Neural-network predictions for real and hypothetical materials:

ML-HSE06 with spin-orbit coupling where it matters, averaged at 300 K, over all directions gives monoclinic CsNaTiS3 (cesium sodium titanium sulfide) in C2/c, #15 (carriers: holes) an average hole effective mass (HSE06) of 1.05 m_e.
ML-HSE predicts that a-As46Ge10Se31Te13 (remark: a learned potential made the glass) has a predicted band gap Eg excluding band-tail states of 1.79 eV.
ML-optB86b-vdW predicts that La2ZrSc4Ni3As7 in Amm2 has a predicted bandgap energy of 0.00 eV.
ML-r2SCAN with HSE06 band edges predicts that the N_S defect in trigonal ZnS (zinc sulfide) in P3m1, #156 (in the growth environment that most promotes this defect) (remark: further charges may be stable) has a defect formation energy with EF halfway between the VBM and CBM of 1.48 eV.
ML-r2SCAN with HSE06 band edges gives Zr2Cu on GaN(10-10) (remark: this method failed a lab check) a Schottky barrier to the conduction band of 0.69 eV.
ML-r2SCAN+rVV10 predicts that monoclinic Cu2HgSn2O4 (copper mercury tin oxide) in C2/c, #15 has a predicted bandgap energy of 0.04 eV.
ML-HSE predicts that tetragonal NaNdO2 (sodium neodymium oxide) in I41/amd, #141 has an ion-clamped dielectric constant of 3.45.
ML-HSE06 + spin-orbit coupling predicts that a Ga0.875Al0.125As/MgS heterostructure, (110) orientation, at the in-plane lattice constant of Si0.75Ge0.25 (remark: this method failed a lab check) has a valence band lineup (first layer measured from the second layer) of 2.54 eV.
ML-r2SCAN+U+rVV10 predicts that hexagonal Cs3Cr2Br9 (cesium chromium bromide) in P63/mmc, #194 has a mh of 4.0 m_e.
ML-r²SCAN predicts that tetragonal AgLaW2O8 (silver lanthanum tungsten oxide) in I-4, #82 has an ion-clamped dielectric constant of 4.22.
ML-r2SCAN+rVV10 predicts that monoclinic C9H15BrN2O3 in P21, #4 has a predicted bandgap energy of 4.25 eV.
ML-r2SCAN+U and HSE06 gives CdSnF6 in R-3 a total (electronic + ionic) dielectric constant of 5.40.
ML-HSE gives the H_i defect in monoclinic Ga4TiO8 (gallium titanium oxide) in C2/m, #12 (remark: further charges may be stable) a (+1/0) CTL above the VBM of 3.56 eV.
ML-r²SCAN gives orthorhombic BaTh(PO4)2 in C2221, #20 a mh of 4.0 m_e.
ML-HSE06 + spin-orbit coupling predicts that an Al0.8125Ga0.1875As0.5625P0.4375/Al0.625Ga0.375As0.6875P0.3125 heterostructure, (001) orientation, at the in-plane lattice constant of GaP (remark: this method failed a lab check) has a conduction band lineup (second layer measured from the first layer) of 0.10 eV.
ML-r²SCAN predicts that cubic Ti-Mo compound TiMo in Pm-3m, #221 has a shear modulus of 24.3 GPa.
ML-HSE predicts that monoclinic CaSm2O4 (calcium samarium oxide) in P2/m, #10 has a total (electronic + ionic) dielectric constant of 19.9.
ML-r²SCAN predicts that hexagonal ZnCuS2 (zinc copper sulfide) in P-6m2, #187 has a plasma energy ħω_p of 3.09 eV.
ML-r²SCAN predicts that CaMgBe4N4 in P-3m1 has a mh of 0.99 m_e.
ML-r²SCAN gives the Cu–In antisite pair in cubic ordered Al0.5In0.5Cu2 in F-43m, #216 (charge: 0) a formation energy of a close antisite pair of 0.91 eV.
ML-r²SCAN predicts that the (021) surface of Ni2PdAs in Cmcm has an electron work function of 4.74 eV.
ML-HSE predicts that monoclinic Sr5As2P6 in C2/m, #12 has an ion-clamped dielectric constant of 7.76.
ML-r²SCAN predicts that Cd3Fe on amorphous HfO2 (remark: a learned potential made the glass) has an unrelaxed W_sep of 0.60 J m⁻².
ML-r2SCAN+rVV10 gives monoclinic Ba2V2O7 (barium vanadium oxide) in P21/c, #14 a shear modulus of 25.1 GPa.